Estimated by a model fitted to DFT

formula & symmetry & system & theory & result \\
\hline
ZrSiO4 & - & interstitially diffusing Pd in charge state +3, zircon-type & ML-estimated r2SCAN & diffusion barrier 0.77 eV \\
Y3Al5O12 & Ia-3d & diffusing W interstitials in charge state +4, garnet & surrogate r2SCAN & long-range migration barrier 1.75 eV \\
SiC & - & La_C with a neighbouring V_C, q = -2, 4H & estimated HSE06 & migration barrier 4.44 eV \\
ZrO2 & P42/nmc & diffusing Hf interstitials, q = +4, tetragonal & surrogate HSE06 & migration barrier 2.61 eV \\
zinc-blende ZnTe & - & Mo_i carrying total charge 0 & ML-estimated r2SCAN & hopping barrier for long-range diffusion 1.03 eV \\
zinc-blende CdTe & - & Br interstitial in charge state +1 & surrogate r2SCAN & migration enthalpy 0.6 eV \\
YOF & - & Na in interstitial configuration in the +1 charge state, rhombohedral & surrogate r2SCAN & activation energy for migration 1.97 eV \\
C & - & Al(C) diffusing via V(C), q = 0, diamond-cubic & ML-estimated HSE06 & kinetic barrier to long-range diffusion 8.17 eV \\